Q: What does ML-r2SCAN give for Hf2Ga4C5 (space group R-3m)?
A: The reflectance (dip in reflectance) is 25.8 %.

Q: What does ML-r2SCAN give for Mg3Co24Sn4Au (space group Immm)?
A: The reflectance (dip in reflectance) is 53.7 %.

Q: What does ML-r2SCAN give for Au1 Cu8 Sn2 (space group C2/m, No. 12)?
A: The reflectance (dip in reflectance) is 56.8 %.

Task: estimate the ML-r2SCAN result for Zr2MoCN (space group Pmma).
Answer: reflectance (dip in reflectance) 42.1 %

Q: What does ML-r2SCAN give for Bi2 Hf4 P1 Sc1 (space group P3̄m1, No. 164)?
A: The reflectance (dip in reflectance) is 43.6 %.

Q: What does ML-r2SCAN give for Hf1 Ir2 La1 Zn1 (space group I4̄m2, No. 119)?
A: The reflectance (dip in reflectance) is 47.7 %.

Task: estimate the ML-r2SCAN result for La2Fe4TeSb3 (space group P-4m2).
Answer: reflectance (dip in reflectance) 40.5 %

Q: What does ML-r²SCAN+rVV10 give for Ba1 N1 Pd1 Rb1 (space group R3m, No. 160)?
A: The reflectance (dip in reflectance) is 22.7 %.

Task: estimate the ML-r2SCAN result for Ca3 La1 (space group P4/nmm, No. 129).
Answer: reflectance (dip in reflectance) 51.0 %

Q: What does ML-r2SCAN give for CaNi4Zn4 (space group I4/mmm)?
A: The reflectance (dip in reflectance) is 46.4 %.

Task: estimate the ML-r2SCAN result for C3 Ge2 Ru8 Ta3 (space group P6̄m2, No. 187).
Answer: reflectance (dip in reflectance) 51.8 %

Q: What does ML-r2SCAN give for Ge6 Li2 Mg4 Zr3 (space group Pm, No. 6)?
A: The reflectance (dip in reflectance) is 46.1 %.

Q: What does ML-r2SCAN give for Co1 Mn8 Ni1 Pt6 (space group R3̄m, No. 166)?
A: The reflectance (dip in reflectance) is 50.5 %.

Q: What does ML-r2SCAN give for Fe4 Mn5 Ni4 Pt2 Zn5 (space group Pmn2₁, No. 31)?
A: The reflectance (dip in reflectance) is 50.5 %.

Task: estimate the ML-r2SCAN result for As4 Ba2 Cu3 Zn1 (space group P4̄m2, No. 115).
Answer: reflectance (dip in reflectance) 31.5 %

Q: What does ML-r2SCAN give for Ge1 Si3 Ta2 (space group P4/nmm, No. 129)?
A: The reflectance (dip in reflectance) is 44.0 %.

Task: estimate the ML-r2SCAN result for Mn9 Ni4 P4 V3 (space group Pc, No. 7).
Answer: reflectance (dip in reflectance) 48.9 %

Task: estimate the ML-r²SCAN+rVV10 result for Al1 Cu2 S4 Sn1 (space group I4̄2m, No. 121).
Answer: reflectance (dip in reflectance) 19.8 %

Q: What does ML-r2SCAN give for La4AuGa12 (space group Im-3m)?
A: The reflectance (dip in reflectance) is 66.1 %.

Task: estimate the ML-r2SCAN result for Ba3Ir2Ga2Ge4 (space group P-3m1).
Answer: reflectance (dip in reflectance) 34.1 %

Q: What does ML-r2SCAN give for Ga2 K1 Sr1 (space group Pmm2, No. 25)?
A: The reflectance (dip in reflectance) is 38.3 %.

Task: estimate the ML-r2SCAN result for La3 Rh2 Zn4 Zr3 (space group P6̄m2, No. 187).
Answer: reflectance (dip in reflectance) 52.0 %

Task: estimate the ML-r2SCAN result for Ge3 Mo1 Pd12 V2 Zr1 (space group P4/mmm, No. 123).
Answer: reflectance (dip in reflectance) 53.7 %

Task: estimate the ML-r2SCAN result for Al1 C1 La1 Ru2 (space group Cmcm, No. 63).
Answer: reflectance (dip in reflectance) 46.9 %